Learned estimates of DFT results (not first-principles results):

CaZrAuZn (F-43m) was studied in ML-r²SCAN, where its elastic stiffness constant C44 equals 45 GPa.
Within ML-r²SCAN, Tb8Rh5C12 (C2/m) is found to have an elastic stiffness constant C44 of 59 GPa.
Rh2AlGe (P4/mmm) was studied in ML-r²SCAN, where its elastic stiffness constant C44 equals 53 GPa.
Within ML-r²SCAN, Ba2SrH6 (P-62m) is found to have an elastic stiffness constant C44 of 24 GPa.
Within ML-r²SCAN+rVV10, Si12H11Br2CuN3 (P2_1) is found to have an elastic stiffness constant C44 of 9 GPa.
Ag2In2SnSe6 (Cc) was studied in ML-r²SCAN+rVV10, where its elastic stiffness constant C44 equals 14 GPa.
Within ML-r²SCAN, CuGe28IrPt7Rh21 (Cmc2_1) is found to have an elastic stiffness constant C44 of 73 GPa.
Within ML-r²SCAN, Li2PdF6 (P4_2/mnm) is found to have an elastic stiffness constant C44 of 32 GPa.
Within ML-r²SCAN, Cs2Rb2TeO5 (P42/mnm) is found to have an elastic stiffness constant C44 of 13 GPa.
Nb6PtCu (Pm-3) was studied in ML-r²SCAN, where its elastic stiffness constant C44 equals 60 GPa.
Within ML-r²SCAN, As15Si4 (I-43d) is found to have an elastic stiffness constant C44 of 25 GPa.
Within ML-r²SCAN, Sc8Cu7AgP2Rh24 (Im-3m) is found to have an elastic stiffness constant C44 of 80 GPa.